Q: What does ML-r2SCAN+rVV10 give for Cs3Ce2Br9 [R-3c]?
A: The highest longitudinal phonon frequency at gamma is 200 cm-1.

Q: What does ML-DFT (r2SCAN) give for tetragonal Na2RuCl6 [P4_2/mnm, no. 136]?
A: The highest longitudinal phonon frequency at gamma is 362 cm-1.

Task: estimate the ML-DFT (r2SCAN) result for LuMg2CuSiO4 [R-3m].
Answer: highest longitudinal phonon frequency at gamma 794 cm-1

Q: What does ML-r2SCAN+U give for rhombohedral CaFeZr(SbO4)3 [R3c, no. 161]?
A: The highest longitudinal phonon frequency at gamma is 821 cm-1.